Calculated results with some random noise added

formula, system, method, remark, thermodynamic +2/+1 level above the valence band [eV]
monoclinic HfO2, vacancy left by a missing Hf atom immediately neighbouring the O monovacancy, approximate HSE06, the host may rearrange around v_Hf–v_O(+2); a lower state of v_Hf–v_O(+2) may be missing; the host may rearrange around v_Hf–v_O(+1), 0.29